Ca3Ti2Ge3 (calcium titanium germanide) in P63/mcm, No. 193, (10-12) face by ML-DFT-PBEsol => E_vac − EF 3.33 eV
ZnPt(AsO4)2 in C2/m by ML-DFT-r2SCAN => optical permittivity ε_opt 4.39
monoclinic AlWO4 (20-1) with a C15 ScNi2 (100) overlayer by ML-r2SCAN+rVV10 with HSE06 band edges (remark: this method failed a lab check) => n-type Schottky barrier height 0.26 eV
BeAlH5 (beryllium aluminum hydride) in P21, No. 4, (101) face by ML-DFT-r2SCAN => ionization potential (IP) 6.94 eV
Ti4SiSe2 (023) surface in Cmcm, No. 63 by ML-DFT-r2SCAN => E_vac − EF 3.69 eV
YSn3 in Pm-3m, neutral Sn vacancy, Sn-rich by ML-DFT-r2SCAN => formation energy -0.07 eV
Li4Y6Mg3Ni3O21 in P21/c, No. 14 by ML-DFT-r2SCAN => ΔHf -2.65 eV per atom
a-SiO2/a-HfO2 (oxide layer: 50% Nd + 50% Y) by ML-DFT-r2SCAN (remark: a learned potential made the glass; this method failed a lab check; the HfO2 is largely crystalline) => threshold voltage shift -0.505 V
Mg2Sn5Ta2 intermetallic in P4/mmm, No. 123 by ML-DFT-r2SCAN => ΔHf 0.09 eV per atom
Pb (111)/WSi2 (110) interface by ML-r2SCAN+rVV10 (remark: this method failed a lab check) => interfacial cleavage energy 1.51 J/m2
Ta2CoIrSn2 intermetallic in Pm, No. 6 by ML-r2SCAN and r2SCAN+rVV10 => static dielectric constant κ 28.5
β-(AlxGa1−x)2O3 (x = 0.375)/β-(AlxGa1−x)2O3 (x = 0.625) heterojunction, (010) orientation, at the in-plane lattice constant of β-AlGaO3 by an ML model of a dielectric-dependent hybrid + SOC (remark: this method failed a lab check) => Ev(β-Al0.75Ga1.25O3) - Ev(β-Al1.25Ga0.75O3) 0.09 eV
CuAl3Sb2Te2 in P-4m2, No. 115 by ML-r2SCAN and r2SCAN+rVV10 => optical permittivity ε_opt 9.4
ordered TbSb0.5As0.5 in I-42d, No. 122 by ML-HSE06+D3 (remark: 4f levels left out) => predicted energy gap 0.00 eV
Ni4CuAl2 in P21/m by ML-r2SCAN, quasi-harmonic to first order => average linear CTE at 300 K (r2SCAN) 11.6 ppm/K
a-Al0.69Zr0.28Si0.03O1.655 by ML-r2SCAN+rVV10 (remark: a learned potential made the glass) => mass per unit volume 3.92 g cm⁻³
LaAlxIn1−xO3 (x = 0.25)/KNbO3 heterojunction, (001) orientation, at the in-plane lattice constant of Sr0.5Ca0.5SnO3 by an ML model of a dielectric-dependent hybrid + SOC (remark: this method failed a lab check) => Ev(LaAl0.25In0.75O3) - Ev(KNbO3) 0.08 eV
Mg2AlTaSb4 (magnesium aluminum tantalum antimonide) in Pmn21, No. 31, 300 K by ML-DFT-r2SCAN => lattice contribution to thermal conductivity in the isotopically pure limit 7.6 W m⁻¹ K⁻¹
In5RhTe3O18 in C2, No. 5 by ML-DFT-HSE06 => predicted energy gap 2.00 eV
La2Ni2Sn3 intermetallic in Cmcm, No. 63, single La ↔ Ni site swap, charge: 0 by ML-DFT-r2SCAN => site-exchange energy for two neighboring atoms 2.92 eV
SiC (110) (F-43m) with a cubic LaRh2 (110) overlayer by ML-r2SCAN+rVV10 with HSE06 band edges (remark: this method failed a lab check) => n-type Schottky barrier height 0.75 eV
Li2TcI6 (lithium technetium iodide) in P-31m, No. 162, (0001) face by ML-DFT-r2SCAN => surface energy per unit area 0.03 J/m2
TiC (titanium carbide) in Fm-3m, No. 225, (110) face by ML-DFT-r2SCAN => E_vac − EF 4.09 eV
NiRh intermetallic in C2, No. 5, (10-1) face by ML-RPBE => O adsorption energy (RPBE) 0.39 eV
NiPdBr4 (nickel palladium bromide) in P-1, No. 2 by ML-r2SCAN+U+rVV10 => effective hole mass 2.53 m₀
AlAs/Si1−xGex (x = 0.625) heterojunction, (001) orientation, at the in-plane lattice constant of Si0.25Ge0.75 by ML-HSE06 + SOC (remark: this method failed a lab check) => Ev(AlAs) - Ev(Si0.375Ge0.625) -0.87 eV
Ho5B2O12 in C2/m by ML-DFT-r2SCAN => shear modulus of elasticity 66 GPa
Li4CaP2 (lithium calcium phosphide) in R-3m, No. 166, 300 K by ML-DFT-r2SCAN => lattice contribution to thermal conductivity in the isotopically pure limit 4.4 W m⁻¹ K⁻¹
a-(TiO2)0.844(Ta2O5)0.104(La2O3)0.052 by ML-r2SCAN+rVV10 (remark: a learned potential made the glass) => formation energy per atom (E_form) -3.31 eV per atom
Mg2Co2Ti intermetallic in P4/mbm, No. 127 by ML-DFT-r2SCAN => bulk modulus B 83 GPa
CaPt2Al5 in Cmmm, (111) surface by ML-DFT-r2SCAN => E_vac − EF 3.92 eV
YO3 (yttrium oxide) in Pm-3m, No. 221, (110) face by ML-DFT-r2SCAN => E_vac − EF 5.34 eV